{"formula": "Sc2TiCu10AgRh4", "sg": "I-4m2", "xc": "ML-r2SCAN meta-GGA", "ρλ [×10⁻¹⁶ Ω m²]": 17}
{"formula": "AuMg₂SrSe₄", "sg": "I4̄2m", "xc": "ML-r2SCAN+rVV10", "ρλ [×10⁻¹⁶ Ω m²]": 44}
{"formula": "BaMgGaGe₂", "sg": "I4̄m2", "xc": "ML-r2SCAN meta-GGA", "ρλ [×10⁻¹⁶ Ω m²]": 21}
{"formula": "NaZr₄C₂O₄", "sg": "P2/m", "xc": "ML-r2SCAN meta-GGA", "ρλ [×10⁻¹⁶ Ω m²]": 38}
{"formula": "Pd3Ru6Zn2", "sg": "P-1", "xc": "ML-r2SCAN meta-GGA", "ρλ [×10⁻¹⁶ Ω m²]": 14}
{"formula": "Al₆NiHg₂Bi₄Ir₄", "sg": "P2/m", "xc": "ML-r2SCAN meta-GGA", "ρλ [×10⁻¹⁶ Ω m²]": 20}
{"formula": "Ti₂Ag₃Cr", "sg": "R3̄m", "xc": "ML-r2SCAN meta-GGA", "ρλ [×10⁻¹⁶ Ω m²]": 17}
{"formula": "Y₅Cu₂Ge", "sg": "I4/mcm", "xc": "ML-r2SCAN meta-GGA", "ρλ [×10⁻¹⁶ Ω m²]": 26}
{"formula": "Rh₂VBi", "sg": "I4/mmm", "xc": "ML-r2SCAN meta-GGA", "ρλ [×10⁻¹⁶ Ω m²]": 21}
{"formula": "LaCaTe₂Ga₂", "sg": "P3m1", "xc": "ML-r2SCAN meta-GGA", "ρλ [×10⁻¹⁶ Ω m²]": 34}
{"formula": "CaScIrP₂", "sg": "I4̄m2", "xc": "ML-r2SCAN meta-GGA", "ρλ [×10⁻¹⁶ Ω m²]": 23}
{"formula": "La2CuAl", "sg": "P21/m", "xc": "ML-r2SCAN meta-GGA", "ρλ [×10⁻¹⁶ Ω m²]": 27}
{"formula": "V7P4", "sg": "C2/m", "xc": "ML-r2SCAN meta-GGA", "ρλ [×10⁻¹⁶ Ω m²]": 21}
{"formula": "AgGaAl₄", "sg": "P2/c", "xc": "ML-r2SCAN meta-GGA", "ρλ [×10⁻¹⁶ Ω m²]": 9}
{"formula": "ZrLaMo14", "sg": "Cmmm", "xc": "ML-r2SCAN meta-GGA", "ρλ [×10⁻¹⁶ Ω m²]": 10}
{"formula": "Ba₂CaO₄Y₃", "sg": "P4̄m2", "xc": "ML-r2SCAN+rVV10", "ρλ [×10⁻¹⁶ Ω m²]": 49}